## Ca2Rh3NiGe4 (P-4m2)
ML-r2SCAN results
colour CIELAB (L*): 79.6

## Y4CdN2O (P-6m2)
ML-r2SCAN results
colour CIELAB (L*): 66.1

## Ba2InBi3 (Pmm2)
ML-r²SCAN+rVV10 results
colour CIELAB (L*): 72.5

## Zn7Bi (Pmm2)
ML-r2SCAN results
colour CIELAB (L*): 91.4

## Ho3Rh3Ga8 (Immm)
ML-r2SCAN results
colour CIELAB (L*): 77.2

## BaAg4Ga2 (P4_2/mnm)
ML-r2SCAN results
colour CIELAB (L*): 84.1

## La3In5 (Cmcm)
ML-r2SCAN results
colour CIELAB (L*): 77.7

## YAu2GaPd4 (P4/nmm)
ML-r2SCAN results
colour CIELAB (L*): 79.2

## Mg3Sc3Zn8Co2Ni9 (P4/mmm)
ML-r2SCAN results
colour CIELAB (L*): 80.4

## TiAsTe4 (Cmc2_1)
ML-r2SCAN results
colour CIELAB (L*): 74.1

## Sc2Zn2In (Cmmm)
ML-r2SCAN results
colour CIELAB (L*): 73.9

## BaNi5Sb2 (Immm)
ML-r2SCAN results
colour CIELAB (L*): 75.5